Ti2Pd3/Si (111) interface, with C segregated at the interface by ML-r2SCAN with HSE06 band edges (remark: this method failed a lab check) → n-type Schottky barrier height 0.55 eV
LaB6/diamond (100) interface by ML-r2SCAN with HSE06 band edges (remark: this method failed a lab check) → n-type Schottky barrier height 4.50 eV
Sc3RuC4/AlGaSb2 (001) interface by ML-r2SCAN with HSE06 band edges (remark: this method failed a lab check) → n-type Schottky barrier height 0.30 eV
ErH2 on ZnO(10-10) by ML-r2SCAN with HSE06 band edges (remark: this method failed a lab check; 4f levels left out) → n-type Schottky barrier height -0.26 eV